Estimated by a model fitted to DFT

Formula; Theory; Remark; Work of separation [J/m²]
Zn (0001) [P6₃/mmc] covered by Nb₂AlC (0001) [P6₃/mmc]; ML-r2SCAN+rVV10; -; 3.5
PtGe (101) [Pnma] covered by Y₅Ge₃ (101̄0) [P6₃/mcm]; ML-r2SCAN+rVV10; -; 3.2
TiCoSb (110) [F4̄3m] covered by In (101) [I4/mmm]; ML-r2SCAN+rVV10; this method failed a lab check: work of separation; 1.8
K₂Se (110) [Fm3̄m] covered by Zn₃P₂ (100) [P4₂/nmc]; ML-r2SCAN+rVV10; -; 0.8
Os(0001) on Si-ended V3Si(111) (A15 structure); ML-r2SCAN+rVV10; this method has passed no lab check, and failed one on pairs that react; 4.8
YScO₃ (001) [Pnma] covered by FeCo (110) [Pm3̄m]; ML-r2SCAN+rVV10; this method failed a lab check: work of separation; 1.8
Fm-3m Pt(110) on Immm V3B4(001); ML-r2SCAN+rVV10; -; 5.3
HfSi (001) [Pnma] covered by PtCoO₂ (011̄2) [R3̄m]; ML-r2SCAN+rVV10; -; 2.6